ML estimates (not simulated directly).

[ML-r2SCAN] Sr2Zn3Ga (space group P-6m2): predicted E_gap = 0.0 eV
[an ML model of the study of a defect (r2SCAN, against HSE06's band edges)] Rb2ZrSb2Te6 (space group No. 12), substitutional N on the Sb site (N_Sb) (remark: further charges may be stable): defect formation energy E_f (E_F at midgap, most favorable chemical potentials) = 2.8 eV
[ML-r2SCAN] amorphous tantalum titanium aluminum oxide (Ti/(Ta+Ti+Al) = 0.23, Al/(Ta+Ti+Al) = 0.22) (remark: a learned potential made the glass): energy of formation (E_form) = -2.9 eV per atom
[ML-r2SCAN+rVV10] Sr2CuO2Br2 homobilayer (remark: this method failed a lab check): ideal work of separation = 0.30 J/m²
[ML-r2SCAN] RbAl6Si2F27 (space group No. 194): static dielectric constant κ = 4.5
[ML-r2SCAN] Sb in an hcp Co matrix (T = 650 K): intergranular segregation free energy = -0.6 eV
[ML-HSE06+SOC] interface of SiGe (Ge fraction 0.25) with SiGe (Ge fraction 0.75), (110) orientation, at the in-plane lattice constant of Si (remark: this method failed a lab check): valence-band offset (Si0.75Ge0.25 minus Si0.25Ge0.75) = -0.5 eV
[ML-r2SCAN] MgIr2Ge (space group No. 123), (101)-oriented surface: γ_surf = 1.4 J/m²
[ML-r2SCAN with HSE06 band edges] ruthenium aluminide/cadmium sulfide (0001) Schottky junction (remark: this method failed a lab check): E_c − E_F at the interface = 0.1 eV
[ML-r2SCAN+rVV10 with HSE06 band edges] cubic neodymium monoselenide (100)/cubic potassium selenide (111) Schottky contact (remark: this method failed a lab check; 4f levels left out): E_c − E_F at the interface = 0.1 eV
[ML-r2SCAN] amorphous SiAlScTiON (11.8 at.% Si, 10.6 at.% Al, 9.4 at.% Sc, 7.4 at.% Ti, 45.6 at.% O and 15.2 at.% N) (remark: a learned potential made the glass): energy of formation (E_form) = -2.7 eV per atom
[ML-r2SCAN+rVV10] Ca20Sb4P6O5 (space group No. 139), (310)-oriented surface, from the bulk band edges: IP = 2.8 eV
[ML-r2SCAN] BaCu2Se2 (space group No. 164): modulus of rigidity = 24 GPa
[ML-DD-RSH-CAM] BaLaThCu3Sb4 (space group P1), Sb vacancy (remark: further charges may be stable): transition level ε(+/0) measured from the VBM = 0.3 eV
[ML-RPBE] Sr2RuS4 (space group I41/acd), (001) surface: oxygen adsorption energy calculated with the RPBE functional = 1.4 eV
[ML-PBEsol+SOC] Pt7Al2Sn (space group No. 139): bulk resistivity at room temperature = 24 micro-ohm cm